SrPtSb2 (130) in Cmcm, orthorhombic by ML-r²SCAN+rVV10 → work function 3.89 eV
ZrCd2 (110) in I4/mmm, tetragonal by ML-r²SCAN → work function 4.10 eV
ZrWY in Imma, (013) surface by ML-r²SCAN → work function 3.30 eV
MnFe2As (111) in Fm-3m, cubic by ML-r²SCAN → work function 4.47 eV
WMo2O7 (010) in P21, monoclinic by ML-r²SCAN+rVV10 → work function 5.56 eV
Mn6FePt (101) in P4/mmm, tetragonal by ML-r²SCAN → work function 3.87 eV
La2MgPd3 (0001) in R-3m, rhombohedral by ML-r²SCAN → work function 2.66 eV
ThC (10-13) in P63/mmc, hexagonal by ML-r²SCAN → work function 2.69 eV